Within ML-r²SCAN shifted to the HSE06 gap, TlLiIrF6 (P-31c, No. 163) is found to have an energy at which direct absorption first reaches 1 per micrometre of 2.04 eV.

Within ML-r²SCAN shifted to the HSE06 gap, ordered Ag2Te0.75S0.25 (P1, No. 1) is found to have an energy at which direct absorption first reaches 1 per micrometre of 0.91 eV.